This document contains no calculations or measurements, only machine-learned estimates of what each named method would give. Some random noise has been added.

According to ML-estimated r2SCAN, the relaxed adhesion energy (work per area to split the interface, minimized over which surface keeps the impurity) for Ta-ended TaN(0001) (tungsten carbide structure) coated with Rh(111), with F at 11.5 atoms per nm² at the boundary (remark: not checked against measurements) equals about 0.20 J/m².
The predicted defect-pair binding energy for S at an interstitial site and substitutional Mn on the In site on neighbouring sites in In2O3 (remark: all defects neutral), using ML-estimated HSE06, is 1.9 eV.
Note that the ML-estimated HSE06 pair dissociation energy (energy needed to split the neutral pair into isolated neutral defects) for one B atom in place of a host Ge atom directly beside the S-on-Ge substitution in SiGe (F-43m) is 1.3 eV.
In this work, the pair binding energy (neutral charge states, negative if unbound) for substitutional Li on the Si site with the In_Si substitutional defect as its nearest neighbour in silicon at the ML-estimated HSE06 level is about 1.2 eV.
With the ML-estimated r2SCAN functional, the bulk-to-interface segregation energy for B substituting for Si at the interface of Si(001) with an overlayer of ZrNi3 (remark: an idealized interface) works out to about -1.5 eV.
In the ML-estimated r2SCAN description of one Mn atom in an interstitial position at the interface of Os on Ge(110) (remark: an idealized interface), the segregation energy (negative when the best interface site is more stable than a site inside the semiconductor) is -2.58 eV.
The ML-estimated r2SCAN functional places the segregation energy for the As-on-Si substitution at the boundary between Si(001) and a film of Na (remark: an idealized interface) at about -1.2 eV.
The short answer is that the ML-estimated r2SCAN separation energy per unit area (after relaxation, impurity kept on the side that minimizes the energy) for Mg(0001) bonded to ZrC(001) (rock salt structure) with Mn impurities at 7.4e14 cm⁻² in between (remark: not checked against measurements) is about 1.93 J/m².
Going by ML-estimated HSE06, the neutral binding energy (referenced to the two isolated neutral defects, positive if pairing is favoured) for the first-neighbour pair formed by the Ba-on-B substitution and the F_N substitutional defect in cubic BN should be 6.1 eV.
For the Ti interstitial at the Si(001) face beneath a layer of ScIn3 (remark: an idealized interface), we find the ML-estimated r2SCAN minimum segregation energy (interface minus semiconductor interior, at the most favourable site) to be -0.45 eV.
Property: relaxed work of separation (impurity left on the energetically preferred surface); system: the Rh(001)-on-bixbyite-type In2O3(110) interface carrying 9.6 atoms/nm² of S (remark: this method failed a lab check: a work of adhesion's change between two substrates); ML-estimated r2SCAN+rVV10 value: about 0.5 J/m2.
System: the H_i defect immediately neighbouring Mn at a site normally held by Si in Si; functional: ML-estimated HSE06; neutral-state binding energy: 2.5 eV.
Q: What is the ML-estimated HSE06 binding energy (energy released when two neutral defects form a neutral pair) for substitutional Ba on the Zr site and F at an interstitial site side by side in zircon, ZrSiO4? A: about 2.30 eV.
For the first-neighbour pair formed by Si at a site normally held by Y and substitutional Si on the O site in bixbyite Y2O3, the ML-estimated HSE06 pair stabilization energy (energy saved by combining two neutral defects into a neutral complex) is 3.9 eV.
Using ML-estimated HSE06, we find that the neutral binding energy (referenced to the two isolated neutral defects, positive if pairing is favoured) for substitutional Sn on the Ca site as a nearest neighbour of substitutional Hf on the Ca site in fluorite CaF2 is about 0.7 eV.
Estimated defect binding energy (pair and separate parts all uncharged, positive means bound) for substitutional vanadium on the Ge site as a nearest neighbour of vanadium occupying one Ge site in germanium (ML-estimated HSE06): 1.01 eV.
Within the ML-estimated HSE06 approximation, the binding energy (neutral pair relative to its separate neutral parts, positive if bound) for one Ga atom in place of a host B atom in the first coordination shell of one Ru atom in an interstitial position in BN (P63/mmc) takes the value 1.2 eV.
